Tm6Ti2CrTeN4 (R-3m, No. 166); ML-optB86b-vdW; electronic density of states at the Fermi level N(EF): 0.47 per eV per atom
Hf3Ti3Cu9Pd13 (Im-3m, No. 229); ML-r²SCAN; abs(P(EF)): 2 %
LuNpO4 (P-3m1); ML-r2SCAN shifted to the HSE06 gap + SOC; long-wavelength birefringence: 0.19
BaCa3AlGe8Pt3 (Cmcm, No. 63); ML-r²SCAN; imaginary part of the interband dielectric function at 0.75 eV: 38
YIrCo2 (Cmcm, No. 63); ML-r²SCAN; ferromagnetic stabilization energy relative to the lowest competing magnetic order: 3 meV per magnetic atom
CeInS2 (R3m, No. 160); ML-r²SCAN; abs(dh): 16.4 pC/N
Ni2Cu3Ge (Fmmm, No. 69); ML-r²SCAN; real relative permittivity (n² − k²) at 633 nm: -8
ScGe5Au6 (C2/m, No. 12); ML-r²SCAN; hyperbolic bandwidth: 0.00 eV